ML-r²SCAN+rVV10 gives melt-quenched amorphous (In₂O₃)₀.₄₂₉(SiO₂)₀.₃₄₃(SnO₂)₀.₂₂₉ (remark: a learned potential made the glass) a Young's modulus of 99 GPa.